| compound | space group | functional | result |
|---|---|---|---|
| WPtNi₄CoFeGa | F4̄3m, #216 | ML-r²SCAN | ω_p 3.0 eV |
| W₅Co₃Rh₄ | Amm2, #38 | ML-r²SCAN | shear elastic modulus 132 GPa |
| Cr7Mn12 | P-1 | ML-r²SCAN | shear elastic modulus 67 GPa |
| I4/mmm K₂HgO₂ (001)/Fm3̄m HfO₂ (110), lattice match 2 | - | ML-r2SCAN+rVV10 with HSE06 band edges | VBM of K₂HgO₂ relative to HfO₂ -0.2 eV |